Rough figures, taken from calculations and perturbed at random.

For reference, the approximate DFT (r2SCAN) 3D migration energy Em (upper bound) for Ge migration by the interstitial mechanism in SnO2 (P42/mnm, rutile, charge +4) is about 1.70 eV.
If you need the segregation energy E_seg from the In0.25Ga0.75N interior for Fe_Ga or Fe_In at the In0.25Ga0.75N/GaN(0001) interface (impurity sheet density 2.85×10¹⁴ cm⁻²) (remark: a nearly equal site gives another shift), approximate hybrid DFT (HSE06) gives about 0.03 eV.
Question: For the interface of Si0.5Ge0.5 grown on (001) germanium (remark: the alloy is an ordered stand-in), what is the Ec(Si0.5Ge0.5) - Ec(Ge) in approximate hybrid DFT (HSE06)? Answer: about -0.12 eV.
For the φBp for the Ti2Pd3/3C-SiC(100) interface (remark: this method failed its lab check), the approximate r2SCAN with HSE06 band edges value is 1.8 eV.
Approximate hybrid DFT (HSE06) | zinc diffusing interstitially in boron nitride (BN) (P6_3/mmc, hexagonal, 2+ charge state) | barrier to migration along the (0 0 1) plane | about 0.36 eV
This section concerns F on O's site next to Si on Hf's site in HfO2 (Pca21) (remark: some electrons of F_O–Si_Hf(-2) may be the host's own), whose binding energy of the complex (positive means attraction) for F_O^0 + Si_Hf^-2 ⇌ (F_O-Si_Hf)^-2 in approximate DFT (r2SCAN) is 1.51 eV.
